Estimates for ideal, clean interfaces

Fd3̄m YNi₂(100)/P2₁3 PtAl(110) interface by surrogate r2SCAN+rVV10 → work of separation per unit area 3.3 J m-2
Fm3̄m Rb₂SnCl₆(111)/Fm3̄m Rb₂PbCl₆(111) interface by surrogate r2SCAN+rVV10 → work of separation per unit area 0.31 J m-2
I41/a BaWO4(101) on I4/mcm TlSe(100) by surrogate r2SCAN+rVV10 → work of separation per unit area 0.27 J m-2
Pm-3m ScRh3(111) on P4/nmm BiOI(001) by surrogate r2SCAN+rVV10 (remark: this method failed a lab check: work of separation) → work of separation per unit area 0.98 J m-2
R3̄m B(011̄2)/P4₂/mnm Bi₂MgO₆(100) interface by surrogate r2SCAN+rVV10 → work of separation per unit area 5.06 J m-2
P6/mmm HfB₂(0001)/Pm3̄m TmIn₃(111) interface by surrogate r2SCAN+rVV10 → work of separation per unit area 3.58 J m-2
Pnnm CuSe2(101) on Fm-3m Rh(100) by surrogate r2SCAN+rVV10 → work of separation per unit area 2.71 J m-2
F-43m AlP(100) on F-43m GaAs(110) by surrogate r2SCAN+rVV10 → work of separation per unit area 1.03 J m-2
P4/mmm CoPt(100)/I4₁/a BaWO₄(101) interface by surrogate r2SCAN+rVV10 (remark: this method failed a lab check: work of separation) → work of separation per unit area 0.71 J m-2
Fm-3m Al(111) on Fd-3m Bi2Ir2O7(111) by surrogate r2SCAN+rVV10 → work of separation per unit area 3.44 J m-2
Pm-3m LaMg(100) on Fm-3m LiH(100) by surrogate r2SCAN+rVV10 (remark: this method failed a lab check: work of separation) → work of separation per unit area 0.43 J m-2
Fm-3m Cu(111) on P63/mmc V2AlC(0001) by surrogate r2SCAN+rVV10 → work of separation per unit area 4.32 J m-2
I4/mcm Cr₅B₃(112)/Pm3̄m AuZn(100) interface by surrogate r2SCAN+rVV10 → work of separation per unit area 3.66 J m-2
Pm3̄n Nb₃Pt(100)/Fm3̄m CaO(100) interface by surrogate r2SCAN+rVV10 (remark: this method failed a lab check: work of separation) → work of separation per unit area 1.62 J m-2
Fm3̄m CoSi₂(110)/P6₃/mcm Nb₅N₆(0001) interface by surrogate r2SCAN+rVV10 → work of separation per unit area 2.5 J m-2
Fddd TiGe₂(010)/F4̄3m AlSb(110) interface by surrogate r2SCAN+rVV10 (remark: this method failed a lab check: work of separation) → work of separation per unit area 1.13 J m-2
P6₃/mmc Co(101̄0)/Fddd TiSi₂(111) interface by surrogate r2SCAN+rVV10 → work of separation per unit area 3.36 J m-2
Fm3̄m HfN(100)/P4/mmm CuAu(001) interface by surrogate r2SCAN+rVV10 → work of separation per unit area 2.64 J m-2
Pnma LaGaO₃(110)/P4₂/mnm TiO₂(101) interface by surrogate r2SCAN+rVV10 → work of separation per unit area 1.55 J m-2
Al(111) in contact with ZnAl₂O₄(001) (spinel type) by surrogate r2SCAN+rVV10 (remark: this method failed a lab check: a work of adhesion's change between two substrates) → interface separation energy 0.96 J m-2
F-43m InP(110) on P-43m Cu3TaTe4(110) by surrogate r2SCAN+rVV10 → work of separation per unit area 0.74 J m-2
Fm3̄m Cu(111)/I4/mcm KN₃(100) interface by surrogate r2SCAN+rVV10 (remark: this method failed a lab check: work of separation) → work of separation per unit area 0.59 J m-2
Ni(111) in contact with GeO₂(0001) (quartz structure) by surrogate r2SCAN+rVV10 (remark: this method failed a lab check: a work of adhesion's change between two substrates) → interface separation energy 0.48 J m-2
F4̄3m NiMnSb(100)/Pnma Nd₂S₃(101) interface by surrogate r2SCAN+rVV10 (remark: this method failed a lab check: work of separation) → work of separation per unit area 1.5 J m-2
P63/mmc Ru(0001) on P4/nmm NdOCl(001) by surrogate r2SCAN+rVV10 (remark: this method failed a lab check: work of separation) → work of separation per unit area 0.65 J m-2
R32 Ni₃S₂(101̄1)/P4mm PbTiO₃(100) interface by surrogate r2SCAN+rVV10 (remark: this method failed a lab check: work of separation) → work of separation per unit area 1.2 J m-2
P42/mnm IrO2(100) on P4mm BaTiO3(110) by surrogate r2SCAN+rVV10 (remark: this method failed a lab check: work of separation) → work of separation per unit area 2.18 J m-2
Cmcm LaRh(111)/I4̄2d CuInSe₂(110) interface by surrogate r2SCAN+rVV10 (remark: this method failed a lab check: work of separation) → work of separation per unit area 1.8 J m-2
P3̄m1 PtTe₂(0001)/Pm3̄m CoAl(100) interface by surrogate r2SCAN+rVV10 → work of separation per unit area 2.62 J m-2
Fm3̄m Cu(111)/I4/mmm Y₂BiO₂(101) interface by surrogate r2SCAN+rVV10 → work of separation per unit area 1.38 J m-2
Pnma PdSi(011)/P6₃/mmc Cr₂AlC(0001) interface by surrogate r2SCAN+rVV10 → work of separation per unit area 3.62 J m-2
P3₁21 AlAsO₄(0001)/P6₃/mmc GaSe(0001) interface by surrogate r2SCAN+rVV10 → work of separation per unit area 0.35 J m-2